Machine-learning estimates for possibly hypothetical materials (not first-principles results)

formula & theory & remark & formation energy per atom [eV atom⁻¹] \\
\hline
amorphous GaHfTiO$_x$ (Ga:Hf:Ti = 68:20:12) & ML-r²SCAN+rVV10 & a learned potential made the glass & -2.6 \\
amorphous TaZrSiNbO$_x$ (Ta:Zr:Si:Nb = 44:41:8:7) & ML-r²SCAN+rVV10 & a learned potential made the glass & -3.2 \\
amorphous Al-Hf-Si-O-N (cation ratio Al:Hf:Si = 53:38:9, N/(N+O) = 0.5) & ML-r²SCAN+rVV10 & a learned potential made the glass & -2.4 \\
amorphous Ir–Sb–Te–Se (8 at.% Ir, 21 at.% Sb, 66 at.% Te and 5 at.% Se) & ML-r²SCAN+rVV10 & a learned potential made the glass & 0.0 \\
amorphous Ga–Ti–Te (31 at.% Ga, 23 at.% Ti and 46 at.% Te) & ML-r²SCAN+rVV10 & a learned potential made the glass & -0.3 \\
amorphous Si$_{0.641}$C$_{0.228}$N$_{0.13}$:H (8 at.% H, 2.191 g/cm3) & ML-r²SCAN+rVV10 & a learned potential made the glass & 0.0 \\
amorphous Y–Ge–Te–Se (9 at.% Y, 31 at.% Ge, 47 at.% Te and 13 at.% Se) & ML-r²SCAN+rVV10 & a learned potential made the glass & -0.2 \\
amorphous Ge–Te–S (25 at.% Ge, 59 at.% Te and 16 at.% S) & ML-r²SCAN+rVV10 & a learned potential made the glass & 0.0 \\
amorphous La-Hf-Al-O-N (cation ratio La:Hf:Al = 57:27:16, N/(N+O) = 0.69) & ML-r²SCAN+rVV10 & a learned potential made the glass & -2.2 \\
amorphous SiBTiO$_x$ (Si:B:Ti = 83:9:8) & ML-r²SCAN+rVV10 & a learned potential made the glass & -3.0 \\
amorphous Zn85Ga10Si3In2 oxide & ML-r²SCAN+rVV10 & a learned potential made the glass & -1.7 \\
amorphous Ga–Hf–Te–Se (23 at.% Ga, 13 at.% Hf, 19 at.% Te and 45 at.% Se) & ML-r²SCAN+rVV10 & a learned potential made the glass & -0.7 \\
amorphous AlSnInO$_x$ (Al:Sn:In = 47:30:23) & ML-r²SCAN+rVV10 & a learned potential made the glass & -2.4 \\
amorphous PbMgNbO$_x$ (Pb:Mg:Nb = 74:22:4) & ML-r²SCAN+rVV10 & a learned potential made the glass & -1.6 \\
amorphous Hf47In33Sc20 oxynitride with 13% N & ML-r²SCAN+rVV10 & a learned potential made the glass & -2.9 \\
amorphous Si-Sc-Te-O-N (cation ratio Si:Sc:Te = 60:22:18, N/(N+O) = 0.5) & ML-r²SCAN+rVV10 & a learned potential made the glass & -1.9 \\
amorphous LaAlZrGaO$_x$ (La:Al:Zr:Ga = 41:29:17:13) & ML-r²SCAN+rVV10 & a learned potential made the glass & -3.4 \\
amorphous Ta–Te–Se–S (19 at.% Ta, 23 at.% Te, 31 at.% Se and 27 at.% S) & ML-r²SCAN+rVV10 & a learned potential made the glass & -0.5 \\
amorphous Si71Ca29 oxynitride with 77% N & ML-r²SCAN+rVV10 & a learned potential made the glass & -1.7 \\
amorphous SnAlInZnO$_x$ (Sn:Al:In:Zn = 50:21:19:10) & ML-r²SCAN+rVV10 & a learned potential made the glass & -2.0 \\
amorphous Co–Mn–Ba (65 at.% Co, 24 at.% Mn and 11 at.% Ba) & ML-DFT-r2SCAN & a learned potential made the glass & 0.1 \\
amorphous Sn49Ga23Zn15In13 oxide & ML-r²SCAN+rVV10 & a learned potential made the glass & -1.8 \\
amorphous Hf61Sr39 oxynitride with 50% N & ML-r²SCAN+rVV10 & a learned potential made the glass & -2.5 \\
amorphous Ge-La-Ga-O-N (cation ratio Ge:La:Ga = 71:25:4, N/(N+O) = 0.49) & ML-r²SCAN+rVV10 & a learned potential made the glass & -1.5 \\